Surrogate-model predictions for materials that may not exist (not calculations).

dysprosium niobium vanadium oxide Dy<sub>4</sub>NbV<sub>3</sub>O<sub>16</sub> (space group Pnnm); ML-HSE06; formation energy: -3.2 eV atom⁻¹